{"compound": "ZnBa2Si2O7(100) surface", "space_group": "P-42_1m, No. 113", "system": "from the bulk band edges", "method": "ML-r2SCAN", "ionization potential [eV]": 6.62}
{"compound": "ZrGe2N4(0001) surface", "space_group": "P-3m1, No. 164", "system": "from the bulk band edges", "method": "ML-HSE06", "ionization potential [eV]": 7.15}